Estimated by a model fitted to DFT

formula & space group & case & method & result \\
\hline
gallium antimonide & - & complex formed by antisite Ga on the Sb sublattice and La incorporated on the Ga sublattice & ML-estimated HSE06 & binding energy for Ga$_{\mathrm{Sb}}$[2-] + La$_{\mathrm{Ga}}$[0] ⇌ (Ga$_{\mathrm{Sb}}$-La$_{\mathrm{Ga}}$)[2-] (> 0 is attractive) 0.26 eV \\
tetragonal hafnium orthosilicate & I4$_{1}$/amd & complex formed by As incorporated on the O sublattice and Lu incorporated on the Si sublattice & estimated HSE06 & binding energy for n-type limit, E$_{F}$ = E$_{c}$ (> 0 is attractive) -0.4 eV \\